Surrogate-model predictions

At the ML-DFT (r2SCAN) level, Ti migration by the interstitial mechanism in YOF in R-3m (rhombohedral, charge +2) shows a migration barrier of 1.8 eV.
At the ML-predicted hybrid DFT (HSE06) level, interstitial molybdenum diffusion in cuprite Cu₂O (q=+2) shows a migration barrier of 0.81 eV.
According to ML-hybrid DFT (HSE06), interstitial zirconium diffusion in bulk 2H-WSe₂ (q=0) has a migration barrier of 1.71 eV.
At the surrogate DFT (r2SCAN) level, Hf migration by the interstitial mechanism in ZnS in F-43m (zinc-blende, charge +4) shows a migration barrier of 1.79 eV.
According to ML-predicted DFT (r2SCAN), selenium-vacancy-assisted migration of selenium-site sulfur in ZnSe (q=0) has a migration barrier of 2.25 eV.
According to ML-predicted DFT (r2SCAN), interstitial tantalum diffusion in 4H-SiC (q=-1) has a migration barrier of 2.3 eV.
At the ML-estimated hybrid DFT (HSE06) level, tellurium-vacancy-assisted migration of tellurium-site bromine in CdTe (q=+3) shows a migration barrier of 1.1 eV.
At the ML-predicted DFT (r2SCAN) level, interstitial nitrogen diffusion in rhombohedral LaAlO₃ (q=+3) shows a migration barrier of 1.11 eV.